# Values estimated by a neural network for real and hypothetical materials (not simulated directly)

Ca2ZnSiS4 (space group Pmn2_1, No. 31), Ca_Zn + Zn_Ca antisite pair, charge: 0 by ML-DFT-r2SCAN => close anti-site pair energy 0.90 eV
Sc2Co2Ni15 (space group R-3m, No. 166) by ML-DFT-r2SCAN => estimated band-gap energy 0.00 eV
strontium metaantimonate (SrSb2O6) (space group P-31m, No. 162), Sb_Sr + Sr_Sb antisite pair, charge: 0 by ML-DFT-r2SCAN => close anti-site pair energy 7.83 eV
Al3Sc(111) on NaF(001) (rock salt structure) by ML-r2SCAN+rVV10 with HSE06 band edges => electron injection barrier 2.82 eV
Y2Ni3AgGe4 (space group P-4m2, No. 115) by ML-DFT-r2SCAN => bulk resistivity at room temperature 18.7 micro-ohm cm
Si31.2Y3.7Al1.8O48.8N14.6 glass by ML-DFT-HSE06 (remark: a learned potential made the glass) => estimated bandgap energy with band tails included 4.76 eV
CaSGa (space group P63mc) by ML-DFT-r2SCAN => incompressibility 55 GPa
SrZnNi3Pb4O13 (space group I4/mmm) by ML-r2SCAN+U => incompressibility 147 GPa
Pd3C (10-11) (space group P6_322, No. 182) by ML-DFT-r2SCAN => workfunction 4.63 eV
ScF3(100) [Pm-3m] covered by Cu3Al(001) [Pmmn] by ML-r2SCAN+rVV10 (remark: this method failed a lab check) => work of separation 0.48 J/m2
Ti2Ru2O11 (space group R-3c, No. 167) by ML-r2SCAN+U+rVV10 => formation enthalpy -1.66 eV per atom
Cu5Au6Sb (100) (space group P2/m, No. 10) by ML-RPBE => *CO adsorption energy ΔE from RPBE -0.30 eV
amorphous La0.5Ti0.5O1.5N0.17 on monolayer MoTe2 by ML-r2SCAN with hybrid band edges (remark: a learned potential made the glass; this method failed a lab check) => conduction-edge offset (La0.5Ti0.5O1.5N0.17 relative to MoTe2) 1.98 eV
arsenic-tellurium-selenium glass (22 at.% As, 32 at.% Te and 46 at.% Se) by ML-r2SCAN+rVV10 (remark: a learned potential made the glass) => mass density 4.90 g cm⁻³
monolayer SnS2 on Al(100) by ML-r2SCAN+rVV10 => unrelaxed work of separation W_sep 7.55 J/m2
Ba(110)/V2C(111) (ζ-Fe2N type) by ML-r2SCAN+rVV10 (remark: this method failed a lab check) => work of separation 1.85 J/m2
Si-Al-P-Mg-O glass (cation ratio Si:Al:P:Mg = 58:21:10:11) by ML-r2SCAN+rVV10 (remark: a learned potential made the glass) => formation energy E_f -2.95 eV per atom
Ru3Sc on amorphous HfO2 with 2 O/nm² between them by ML-DFT-r2SCAN (remark: a learned potential made the glass; this method failed a lab check) => gate electrode EWF 4.09 eV
Hg0.6875Cd0.3125S/Al0.625Ga0.375As0.5P0.5 heterostructure, pseudomorphic on GaAs(001) by ML-HSE06 + SOC (remark: this method failed a lab check) => valence-band offset (Hg0.6875Cd0.3125S minus Al0.625Ga0.375As0.5P0.5) -0.22 eV
Mg3Zr4Sc2Pd6 (space group P-6m2, No. 187) by ML-DFT-r2SCAN => incompressibility 107 GPa
Mo2OS3 (0001) (space group P3m1, No. 156) by an ML model of the study of adsorption in HSE06 (starting from r2SCAN+rVV10's structures) => hybrid-DFT (HSE06) adsorption energy for *H 0.99 eV
TaNbO5 (space group P-1, No. 2) by ML-DFT-r2SCAN => formation enthalpy -2.98 eV per atom
tin-silicon-arsenic-tellurium glass (47 at.% Sn, 10 at.% Si, 18 at.% As and 25 at.% Te) by ML-r2SCAN with HSE06's shift (remark: a learned potential made the glass; this method failed a lab check) => estimated Tauc optical gap 0.27 eV
InGa2P3 (space group Imm2, No. 44) by ML-DFT-r2SCAN => high-frequency dielectric constant ε∞ (r2SCAN) 9.4